Task: estimate the ML-r2SCAN with HSE06 band edges result for Au3Cu on ZnO(000-1) (remark: this method failed a lab check).
Answer: n-type SBH 0.9 eV

Q: What does ML-r²SCAN give for La3InS6 (Pnnm)?
A: The static dielectric constant κ is 22.